To the reader: each result here is what a machine-learned model estimates the named functional would give, not a calculation or measurement. Some random noise has been added.

For P occupying one Ge site and Ag substituting for Si side by side in SiGe, ordered as zinc blende (the real alloy is random), ML-estimated HSE06 gives the neutral-state binding energy as 1.6 eV.
Evaluating the binding energy (cost of moving the two defects far apart, all species neutral) for CaF2 (Fm-3m) with one Co atom in an interstitial position sitting right next to a single Si atom replacing F with ML-estimated HSE06 gives 4.16 eV.
Density functional theory with ML-estimated r2SCAN puts the relaxed adhesion energy (work per area to split the interface, minimized over which surface keeps the impurity) for Ni(001)/Ta-ended TaN(0001) (ε-TaN structure) with Cr at 0.80 monolayer coverage between film and substrate (remark: not checked against measurements) at 5.04 J/m2.
Using ML-estimated r2SCAN, we find that the dopant segregation energy for the Ti3Rh5/Si(110) heterointerface hosting the Mo_i defect (remark: an idealized interface) is -2.34 eV.
The defect-pair binding energy (all species neutral, positive for attraction) obtained with ML-estimated HSE06 for the nearest-neighbour configuration of an extra Zn atom between lattice sites and interstitial Pt in silicon is 0.70 eV.
Applied to the first-neighbour pair formed by a single Cr atom replacing Ge and one Cr atom in an interstitial position in SiGe, ordered as zinc blende (the real alloy is random), ML-estimated HSE06 gives the binding energy (neutral pair relative to its separate neutral parts, positive if bound) as about 2.60 eV.
System: the 1NN complex of one Cu atom in an interstitial position with a single W atom replacing Ge in SiGe; functional: ML-estimated HSE06; binding energy (drop in energy from two distant neutral defects to one neutral pair): 2.5 eV.
With exchange and correlation described by ML-estimated HSE06, the neutral-state binding energy for Ba on a host lattice site and the Mo interstitial side by side in Ge is about 2.3 eV.
The neutral-pair binding energy obtained with ML-estimated HSE06 for the Cl interstitial as a nearest neighbour of Sb substituting for O in rhombohedral LaAlO3 is 1.17 eV.
